compound  functional  remark  conduction band discontinuity ΔEc (positive if higher in In0.4375Al0.0625Ga0.5As) [eV]
InxGa1−xAs (x = 0.5)/In0.4375Al0.0625Ga0.5As heterostructure, coherently strained to (001)-oriented InP  ML-HSE06 + spin-orbit coupling  this method failed a lab check  0.08